monoclinic C4H10N4O6 (space group P2_1/c) by ML-r²SCAN+rVV10 => electron effective mass m* 6.8 m0
monoclinic MoHf7Mg16S32 (space group C2/m) by ML-DFT (r2SCAN) => heat of formation -1.65 eV atom⁻¹
rhombohedral In4ScLi3 (space group R-3m) by ML-DFT (r2SCAN) => bulk modulus 44.7 GPa
tetragonal Ir2SrSi (space group I4_1/amd) by ML-DFT (r2SCAN) => bulk modulus 138 GPa
orthorhombic TiBi2O5 (space group Cmc2_1), nitrogen-for-oxygen substitution by ML-r²SCAN with HSE06 band edges (remark: further charges may be stable) => ε(0/-) − E_v 1.23 eV
La3CoSi5 (space group Cmcm), (130) surface by ML-BEEF-vdW, on RPBE's structures => adsorption energy ΔE_ads of OH calculated with the BEEF-vdW functional -1.59 eV
LiMg3ZnP3 (space group I212121), (010) surface, from the bulk band edges by ML-DFT (r2SCAN) => valence band maximum below the vacuum level 4.85 eV
K3Hg2Cl2F5 (space group I4/mmm) by ML-DFT (r2SCAN) => bulk modulus 38.1 GPa
orthorhombic Fe7Mn2Si3 (space group Cmcm), (130) slab by ML-DFT (r2SCAN) => workfunction 4.36 eV
amorphous 42.9Ta2O5·51.4SiO2·5.7TiO2 by ML-hybrid DFT (HSE06) (remark: a learned potential made the glass) => predicted bandgap with tail states 4.83 eV
triclinic FeNiCuKrS4 (space group P1), (001) slab by ML-DFT (r2SCAN) => ΔE_CO* (r2SCAN) -0.58 eV
Mg0.375Cd0.0625Zn0.5625O/Mg0.1875Zn0.8125O heterojunction, pseudomorphic on GaN(10−10) by ML-HSE06 with spin–orbit coupling (remark: this method failed a lab check) => conduction band lineup (Mg0.1875Zn0.8125O measured from Mg0.375Cd0.0625Zn0.5625O) -0.06 eV
MgMnSb (space group P4/nmm) by ML-DFT (r2SCAN) => shear elastic modulus 28.9 GPa
cubic Co2Mo3N (space group P4_132) by ML-DFT (r2SCAN) => heat of formation -0.15 eV atom⁻¹
zirconium carbide on top of gallium arsenide (110) by ML-DFT (r2SCAN) => interfacial energy σ 0.34 J/m²
hexagonal BaWO4 (barium tungstate) (space group P6_3), copper-for-barium substitution by ML-r²SCAN with HSE06 band edges (remark: further charges may be stable) => ε(+/0) − E_v 1.26 eV
amorphous 35.8Y2O3·36.5BaO·10.2Ta2O5·17.5TiO2 by ML-r²SCAN+rVV10 (remark: a learned potential made the glass) => Young's modulus of elasticity 80 GPa
amorphous hafnium silicate/Cd3Ti interface, with 7 interfacial O atoms per nm² by ML-DFT (r2SCAN) (remark: a learned potential made the glass; this method failed a lab check) => effective workfunction Φ_eff 4.52 eV
monoclinic Cr2Nb4ScO11 (space group Pm), neutral vacant oxygen site, in the oxygen-rich limit by ML-DFT (r2SCAN) => E_f 5.25 eV
tetragonal AuIn5Mg4 (space group P4/m), (121) slab by ML-DFT (r2SCAN) => workfunction 3.89 eV
tetragonal Cu2CdGeSe4 (copper cadmium germanium selenide) (space group I-4), at T = 300 K by ML-DFT (r2SCAN) => lattice contribution to thermal conductivity in the isotopically pure limit 3.6 W/m-K
MnGaSi (space group I4mm), (110) surface by ML-DFT (r2SCAN) => valence band maximum below the vacuum level 4.48 eV
a-Ge27As43S30 by ML-DFT (r2SCAN) (remark: a learned potential made the glass) => static relative permittivity 13.5
rhombohedral alumina(01-12)/cubic cesium lead chloride (100) interface by ML-r²SCAN+rVV10 (remark: this method failed a lab check) => interface separation energy 0.74 J/m²
MoB on CdS(10-10) by ML-DFT (r2SCAN) => interfacial energy σ 1.75 J/m²
AuZrTe2 (space group Amm2) by ML-r²SCAN+rVV10 => heat of formation -0.66 eV atom⁻¹
V(110) on B2O3(01−11) (trigonal boria structure) by ML-r²SCAN+rVV10 with HSE06 band edges => electron Schottky barrier 3.23 eV
orthorhombic TlTmLa2Se5 (space group Cmc2_1), (100) slab, from the bulk band edges by ML-hybrid DFT (HSE06) (remark: 4f levels left out) => valence band maximum below the vacuum level 4.88 eV
body-centered cubic potassium(110)/tetragonal barium ditelluride (112) interface by ML-r²SCAN+rVV10 with HSE06 band edges (remark: this method failed a lab check) => electron Schottky barrier 0.26 eV
NaCl-type sodium iodide (100)/hexagonal BaAgSb(10-10) interface by ML-r²SCAN+rVV10 (remark: this method failed a lab check) => interface separation energy 0.35 J/m²
monoclinic Nb6CP2Ge3 (space group C2/m), (100) slab by ML-DFT (r2SCAN) => surface energy γ 1.79 J/m²
monoclinic PtRhNi2Co (space group P2_1/m) by ML-DFT (r2SCAN) => plasma frequency ω_p 4.80 eV